Surrogate-model predictions

Fd-3m LuIr2(100) on Fd-3m Bi2Ir2O7(111) | ML-predicted r2SCAN+rVV10 | ideal work of separation (W_sep) 2.95 J/m²
Hf (10-11)/Ta2C (0001) | ML-predicted r2SCAN+rVV10 | ideal work of separation (W_sep) 4.51 J/m²
ZnSe (110)/VFeSb (110) | ML-predicted r2SCAN+rVV10 | ideal work of separation (W_sep) 1.94 J/m²
Cmcm NbB(010) on I4/mmm TiAl3(112) | ML-predicted r2SCAN+rVV10 | ideal work of separation (W_sep) 3.87 J/m²